Estimates, from a fitted model

Columns: ML-estimated enthalpy of formation from the elements [eV/atom]; ML-estimated Young's modulus [GPa]
Co<sub>3</sub>(P<sub>2</sub>O<sub>7</sub>)<sub>2</sub>: -2.1 130
Cu<sub>0.82</sub>Sb<sub>0.18</sub>: 0.00 110
Rb<sub>4</sub>CuCl<sub>6</sub>: -1.8 18
NiBi<sub>2</sub>: -0.02 56
ScP3O6: -2.5 51
BaGa<sub>2</sub>Te<sub>4</sub>: -0.9 37
Bi13.6Sm0.4ReO24.5: -1.4 72
Ce<sub>2</sub>CaN<sub>3</sub>: -1.7 170
Eu<sub>3</sub>Ag: -0.22 24
ZrN<sub>0.392</sub>O<sub>0.168</sub>: -1.7 210
SbAg: 0.02 44
ErFeP<sub>2</sub>: -1.1 180
V<sub>0.19</sub>Ta<sub>0.81</sub>: -0.01 170
RbH<sub>2</sub>ClO: -1.5 19
GdRhO<sub>3</sub>: -2.5 200
YSe<sub>3</sub>: -1.4 63
Ga<sub>2</sub>SiO<sub>4</sub>F<sub>2</sub>: -2.8 210
KMn3GeCl9: -1.5 25
Sb<sub>5</sub>Pt: -0.25 90
Cl<sub>2</sub>O: 0.02 14
Ge<sub>2</sub>O<sub>7</sub>Sm<sub>2</sub>: -2.9 150
HfTeRh<sub>2</sub>: -0.8 150
Co<sub>2</sub>O [No. 139]: -0.69 120
Ti<sub>0.977</sub>Sn<sub>0.03</sub>S<sub>2</sub> [No. 164]: -1.4 67
KInF<sub>4</sub> [No. 62]: -2.9 48
HfCu4.3O0.7: -0.50 160
MnIr<sub>3</sub>: -0.19 430
Ce<sub>0.92</sub>Nd<sub>0.08</sub>O<sub>1.9</sub>: -3.8 210
NiMoO3: -1.7 190
BaAl2S4: -1.8 53
NbRh<sub>1.85</sub>Cu<sub>0.15</sub>: -0.44 280
CeGaH<sub>6</sub>: -0.28 74